Surrogate-model predictions

Within ML-r2SCAN+rVV10, Fm-3m Co2MnSi(111) on Cmcm Zr3AlN(001) is found to have a work of separation of 4.02 J m-2. cubic Mo(100) with a tetragonal MnIr(101) overlayer was studied in ML-r2SCAN+rVV10, where its work of separation equals 4.46 J m-2. Within ML-r2SCAN+rVV10, P63/mmc Ti2GaC(0001) on P63/mmc Ta2AlC(0001) is found to have a work of separation of 5.7 J m-2. Within ML-r2SCAN+rVV10, Im-3m Ir3Ge7(100) on Pa-3 PtAs2(100) (remark: this method failed a lab check: work of separation) is found to have a work of separation of 2.16 J m-2.